Task: estimate the ML-DD-RSH-CAM result for Ca vacancy in CaZn3S4 (P3m1) (remark: further charges may be stable).
Answer: (0/-) defect level above the top of the valence band 1.63 eV

Q: What does ML-HSE06 give for a K_Ba center in rhombohedral BaAl2O(BO3)2 (R32) (remark: further charges may be stable)?
A: The (0/-) defect level above the top of the valence band is 0.58 eV.

Task: estimate the ML-HSE06 result for Te vacancy in Tl6Zn5B4Te6Se8 (P-1) (remark: further charges may be stable).
Answer: (0/-) defect level above the top of the valence band 1.28 eV

Q: What does ML-r2SCAN give for Pb on Tl's site in Tl2O3 (Ia-3) (remark: further charges may be stable)?
A: The (0/-) defect level above the top of the valence band is 1.01 eV.